Estimated by a model fitted to DFT

Q: What does ML-HSE06 hybrid DFT give for a pair made of the vanadium interstitial and substitutional C in c-Si (remark: shallow levels aren't counted)?
A: The (+/0) charge transition level above the VBM is 0.79 eV.

Task: estimate the ML-HSE06 hybrid DFT result for Al on Hf's site next to interstitial vanadium (V, which isn't a vacancy) in HfO2 [Pca21] (remark: shallow levels aren't counted).
Answer: transition level above valence band (+3/+2) 0.35 eV

Q: What does ML-predicted HSE06 give for the 1NN complex of Zr on the Al sublattice with an interstitial Cl atom in α-Al2O3 [R-3c]?
A: The binding energy of the 0 complex is 1.55 eV.

Task: estimate the ML-r2SCAN result for vacancy-mediated Co_C (V_C partner) [+2] in 3C-SiC.
Answer: long-range migration barrier 5.78 eV

Task: estimate the surrogate r2SCAN result for Pd in interstitial configuration, q = +3 in monoclinic ZrO2.
Answer: migration enthalpy 3.12 eV

Task: estimate the ML-HSE06 result for a complex of Sr on the Ga sublattice and Ag substituting for Ga at nearest-neighbour separation in zinc-blende GaAs.
Answer: reaction energy gain for Ag_Ga(-1) + Sr_Ga(-1) → Ag_Ga–Sr_Ga(-2) -0.06 eV

Task: estimate the estimated HSE06 result for substitutional magnesium on the gallium sublattice paired with a missing nitrogen atom in wurtzite GaN.
Answer: binding energy (positive if they attract) (Mg_Ga(-1) + v_N(+1) → Mg_Ga–v_N(0)) 0.95 eV

Q: What does ML-HSE06 give for O on N's site next to Zn on B's site in BN [F-43m]?
A: The E_B (neutral) is 6.41 eV.

Task: estimate the ML-estimated HSE06 result for Mn on Ga's site next to Si on Ga's site in β-Ga2O3 [C2/m] (remark: shallow levels aren't counted).
Answer: ε(+2/+1) referenced to the valence band edge 1.36 eV